Machine-learning estimates, not calculations

| compound | theory | remark | result |
|---|---|---|---|
| Fm-3m LiF(100) on I-42d CaGeN2(100) | ML-estimated r²SCAN+rVV10 | - | ideal work of separation (W_sep) 0.6 J/m^2 |
| F-43m DyNiSb(110) on F-43m ScNiBi(110) | ML-estimated r²SCAN+rVV10 | - | ideal work of separation (W_sep) 2.7 J/m^2 |
| ThSe(100) on a TiSe₂(0001) substrate | ML-estimated r²SCAN+rVV10 | - | ideal work of separation (W_sep) 1.5 J/m^2 |
| Hf(0001)/IrSi(011) (MnP type) interface | ML-estimated r²SCAN+rVV10 | this method has passed no lab check, and failed one on pairs that react | separation work 4.4 J/m^2 |
| Fd-3m LaNi2(110) on P4/nmm CaHCl(001) | ML-estimated r²SCAN+rVV10 | this method failed a lab check: work of separation | ideal work of separation (W_sep) 0.3 J/m^2 |
| I4/mmm Y2BiO2(101) on Fm-3m Co2MnSi(111) | ML-estimated r²SCAN+rVV10 | - | ideal work of separation (W_sep) 2.2 J/m^2 |
| TbHg(111) on a TiAl(001) substrate | ML-estimated r²SCAN+rVV10 | - | ideal work of separation (W_sep) 3 J/m^2 |
| P63/mmc RhTe(10-10) on Pmc21 InGaN2(100) [wurtzite (11-20)] | ML-estimated r²SCAN+rVV10 | this method failed a lab check: work of separation | ideal work of separation (W_sep) 0.7 J/m^2 |
| Pd₃Te₂(010) on a SiC(110) (F4̄3m) substrate | ML-estimated r²SCAN+rVV10 | this method failed a lab check: work of separation | ideal work of separation (W_sep) 2.2 J/m^2 |
| Sn(110) on a Cr₅B₃(101) substrate | ML-estimated r²SCAN+rVV10 | - | ideal work of separation (W_sep) 2.9 J/m^2 |
| Cmcm CaPtO3(001) on Fm-3m CaTe(100) | ML-estimated r²SCAN+rVV10 | - | ideal work of separation (W_sep) 1.1 J/m^2 |
| TiC(100) on a ZrB₂(101̄1) substrate | ML-estimated r²SCAN+rVV10 | - | ideal work of separation (W_sep) 2.9 J/m^2 |
| P21/m NbSe3(10-1) on P-421m BaS3(101) | ML-estimated r²SCAN+rVV10 | this method failed a lab check: work of separation | ideal work of separation (W_sep) 0.4 J/m^2 |
| In₄Te₃(010) on a RbHgF₃(110) substrate | ML-estimated r²SCAN+rVV10 | - | ideal work of separation (W_sep) 0.7 J/m^2 |
| Pnna BiNbO4(010) on I4/mcm Ba3SiO5(110) | ML-estimated r²SCAN+rVV10 | - | ideal work of separation (W_sep) 1.5 J/m^2 |
| LiZn(111) on a rhombohedral Ga₂O₃(011̄2) substrate | ML-estimated r²SCAN+rVV10 | this method failed a lab check: work of separation | ideal work of separation (W_sep) 1.7 J/m^2 |
| F-43m AlP(110) on Fm-3m Ba2MgWO6(100) | ML-estimated r²SCAN+rVV10 | - | ideal work of separation (W_sep) 1.2 J/m^2 |
| Nb₅N₆(101̄0) on a Hf₃Ge₂(100) substrate | ML-estimated r²SCAN+rVV10 | - | ideal work of separation (W_sep) 4.3 J/m^2 |
| Cmcm La3TaO7(001) on C2/c ZrMo2O8(001) | ML-estimated r²SCAN+rVV10 | - | ideal work of separation (W_sep) 1.2 J/m^2 |
| Fe(110)/SrSnO₃(001) (orthorhombic perovskite type) interface | ML-estimated r²SCAN+rVV10 | this method failed a lab check: a work of adhesion's change between two substrates | separation work 2.5 J/m^2 |
| MoO₃(100) on an In₂S₃(001) substrate | ML-estimated r²SCAN+rVV10 | - | ideal work of separation (W_sep) 0.4 J/m^2 |
| BAsO₄(100) on a hexagonal CdSe(101̄0) substrate | ML-estimated r²SCAN+rVV10 | - | ideal work of separation (W_sep) 0.5 J/m^2 |
| Ti₂AlN(0001) on a hexagonal Co(0001) substrate | ML-estimated r²SCAN+rVV10 | - | ideal work of separation (W_sep) 5.3 J/m^2 |
| SrSe(100) on a Li₃TaO₄(001) substrate | ML-estimated r²SCAN+rVV10 | - | ideal work of separation (W_sep) 0.8 J/m^2 |
| Rh(001)/TaN(112̄0) (ε-TaN structure) interface | ML-estimated r²SCAN+rVV10 | this method has passed no lab check, and failed one on pairs that react | separation work 3.1 J/m^2 |
| P4/nmm SnO(001) on Fm-3m CaO(100) | ML-estimated r²SCAN+rVV10 | - | ideal work of separation (W_sep) 0.3 J/m^2 |
| CuZn(110)/LaInO₃(100) (orthorhombic perovskite type) interface | ML-estimated r²SCAN+rVV10 | this method failed a lab check: a work of adhesion's change between two substrates | separation work 1.2 J/m^2 |
| Y₅Ge₃(101̄0) on an AgCd₂GaS₄(010) substrate | ML-estimated r²SCAN+rVV10 | this method failed a lab check: work of separation | ideal work of separation (W_sep) 2.3 J/m^2 |
| GdGaO₃(100) on a cubic GeTe(110) substrate | ML-estimated r²SCAN+rVV10 | - | ideal work of separation (W_sep) 0.5 J/m^2 |
| R-3m Bi(0001) on C2/m CuAl(001) | ML-estimated r²SCAN+rVV10 | - | ideal work of separation (W_sep) 1 J/m^2 |
| tetragonal MoO₂(101) on a Sb₂Te(0001) substrate | ML-estimated r²SCAN+rVV10 | - | ideal work of separation (W_sep) 0.7 J/m^2 |
| Zr(101̄0) on a GdNbO₄(010) substrate | ML-estimated r²SCAN+rVV10 | this method failed a lab check: work of separation | ideal work of separation (W_sep) 2.1 J/m^2 |